Machine-learning estimates, not calculations

estimated r2SCAN+rVV10 gives cubic Laves phase LuIr2(111) grown on cubic La(111) a work of separation of 3.78 J/m².